At the ML-DFT-r2SCAN level, tetragonal Cr<sub>2</sub>MnZn [P4mm] shows an rms electron group velocity at E<sub>F</sub> of 3.42 ×10⁵ m/s.
According to ML-r²SCAN+rVV10 with HSE06 band edges, Cmcm InBr(010) on Pmna PdP2O6(210) has a conduction band offset E<sub>c</sub>(InBr) − E<sub>c</sub>(PdP<sub>2</sub>O<sub>6</sub>) of -0.99 eV.